Machine-learning estimates for materials that may not exist

When monoclinic Hf4Mo3 in Cm is calculated with ML-r2SCAN+rVV10, quasi-harmonic to first order, the mean linear thermal expansion at 300 K by r2SCAN is 6.4 10⁻⁶/K.

We ran ML-r2SCAN+rVV10 with HSE06 band edges on La on Cu's site in LiCuMgSnSe4 in I-4 (in the growth that favours it most) (remark: further charges may be stable) and found that its formation energy with Fermi level in mid gap is 2.61 eV.